Estimates, from a fitted model

For each compound: ML-estimated Debye temperature Θ_D [K]; ML-estimated Young's modulus [gigapascals]; ML-estimated highest zone-centre phonon frequency [cm⁻¹]; ML-estimated hardness H [GPa]
La0.9Eu0.1Fe4P12: 660, 290, 498, 11.8
Sc2RbPS11: 240, 31, 625, 2.01
TiSi3: 690, 260, 425, 9.0
LuCdFe4: 310, 140, 298, 5.7
VAgSe2: 190, 66, 278, 1.50
PtBr4 (platinum tetrabromide): 130, 22, 250, 1.09
Zr5BSb3 (P63/mcm, hexagonal): 330, 190, 441, 7.7
Ru7Zr3: 320, 190, 293, 7.7
I4/mcm Zr2Ni0.96Rh0.04: 220, 69, 214, 6.0
RhInLa: 210, 80, 182, 4.35
Ni2LuB2N: 390, 230, 1001, 12.0
MgRu1.25Sb0.8As0.2: 310, 160, 344, 5.6
Si0.1Ti0.9O2: 650, 200, 929, 9.0
Tl12Sb4S13: 120, 19, 324, 0.463
DySi2Ru3: 420, 240, 420, 9.9
FeBaGe3: 270, 100, 259, 4.38